Predictions of a model fitted to DFT for real and hypothetical materials.

the Ba0.5Sr0.5Sn0.25Ge0.75O3–BaxPb1−xHfO3 (x = 0.5) heterointerface (substrate: LSAT(001)) was studied in an ML model of a dielectric-dependent hybrid+SOC (remark: this method failed a lab check), where its conduction-band offset (Ba0.5Pb0.5HfO3 minus Ba0.5Sr0.5Sn0.25Ge0.75O3) equals 2.19 eV.
Cr3Mo on amorphous HfO2 with 4.5 O/nm² between them was studied in ML-DFT (r2SCAN) (remark: a learned potential made the glass), where its ideal work of separation with unrelaxed surfaces equals 3.02 J m⁻².
CsRbAsP2 in Fmmm, #69 was studied in ML-r²SCAN+rVV10 (remark: without LO-TO splitting), where its highest-frequency Γ mode without LO–TO splitting equals 470 cm-1.
barium copper arsenide (BaCu2As2) in R-3m, #166 was studied in ML-hybrid DFT (HSE06), where its predicted band-gap energy equals 0.00 eV.
Within ML-r²SCAN and r²SCAN+rVV10, RbSbSeS in P-1 is found to have a low-frequency dielectric constant of 13.0.
Within an ML model of a dielectric-dependent hybrid+SOC, the β-AlGaO3–β-Al0.5In0.25Ga1.25O3 heterointerface (substrate: β-AlIn0.25Ga0.75O3(010)) (remark: this method failed a lab check) is found to have a valence-band offset (β-AlGaO3 minus β-Al0.5In0.25Ga1.25O3) of -0.12 eV.
the CuSc–3C-SiC(110) interface was studied in ML-r²SCAN with HSE06 band edges (remark: this method failed a lab check), where its electron barrier height equals 0.52 eV.
Within ML-HSE06+SOC, the GaAs–ZnxMg1−xSe (x = 0.8125) heterointerface (substrate: GaAs(001)) (remark: this method failed a lab check) is found to have a conduction-band offset (Zn0.8125Mg0.1875Se minus GaAs) of 0.12 eV.
The (11-21) facet of aluminum titanium nitride (Al2Ti2N3) in P3m1, #156 was studied in ML-DFT (r2SCAN), where its specific surface energy equals 1.52 J m⁻².
Within ML-DFT (r2SCAN), the (331) facet of cadmium magnesium selenide (Cd3MgSe4) in P-43m, #215 is found to have a specific surface energy of 0.54 J m⁻².
the PbHfO3–KNbO3 heterointerface (substrate: LaGaO3(001)) was studied in an ML model of a dielectric-dependent hybrid+SOC (remark: this method failed a lab check), where its conduction-band offset (KNbO3 minus PbHfO3) equals -1.13 eV.
Within ML-hybrid DFT (HSE06), O_{P} in beryllium diphosphide (BeP2) in C2/c, #15 (remark: further charges may be stable) is found to have an ε(+/0) − Ev of 0.33 eV.